Values estimated by a neural network for known or invented materials

1. VAlSe2 in R3m: ML-r²SCAN+rVV10 least unscreened plasma energy over polarisations 0.96 eV